crystal	space group	functional	total infrared absorption intensity [km/mol]
MgHgGeSe4	Ama2	ML-r²SCAN+rVV10 and r²SCAN	1427